In place of calculations or measurements, all entries below give a machine-learned model's estimate of what the named method would yield. Some random noise has been added.

For Yb on Si(110) with substitutional P on the Si site at the interface (remark: an idealized interface), we find the ML-predicted r2SCAN segregation energy (energy change on moving the dopant from inside the semiconductor to its most stable interface site) to be -1.30 eV.
In ML-predicted r2SCAN, the best-site segregation energy associated with an interstitial Zr atom at the buried interface of RhSi-covered Ge(001) (remark: an idealized interface) is -3.12 eV.
The interfacial segregation energy (energy at the preferred interface site, taking the semiconductor interior as zero) that ML-predicted r2SCAN assigns to the Hf4CuSi4/SiGe(110) interface with Zn on the Si sublattice (remark: an idealized interface) is about -1.8 eV.
Checked the ML-predicted r2SCAN solute segregation energy (energy with the dopant at its preferred interface site less that with it in the semiconductor) for the V3Ge (relaxed from COD 1538974)/Si(110) interface with interstitial Ag (remark: an idealized interface) and got -2.18 eV.
The ML-predicted r2SCAN result for the segregation energy (negative when the best interface site is more stable than a site inside the semiconductor) of the Zr2Cu (relaxed from COD 1524981)/Si(001) heterointerface hosting substitutional Mg (remark: an idealized interface) is about -3.37 eV.
Next is an interstitial Al atom sitting between the Yb (fcc) film and the Ge(110) surface (remark: an idealized interface), where ML-predicted r2SCAN puts the bulk-to-interface transfer energy (dopant energy at the best interface site minus that in the semiconductor) at -2.7 eV.
With the ML-predicted r2SCAN functional, the interfacial segregation energy for the In_Si substitutional defect at the NiSi2/SiGe(001) interface (remark: an idealized interface) works out to about -0.7 eV.
The ML-predicted r2SCAN result for the interfacial segregation energy (energy at the preferred interface site, taking the semiconductor interior as zero) of Na at an interstitial site located at the Si(001)/PdSn3 (relaxed from COD 1536193) boundary (remark: an idealized interface) is about -2.00 eV.
The segregation energy per dopant atom that ML-predicted r2SCAN assigns to the NiZn/Si(001) heterointerface hosting a substitutional Ga atom (remark: an idealized interface) is -1.08 eV.
For one Bi atom in place of a host Si atom at the junction of Ta2AlC and Si(001) (remark: an idealized interface), we find the ML-predicted r2SCAN bulk-to-interface segregation energy to be about -0.57 eV.
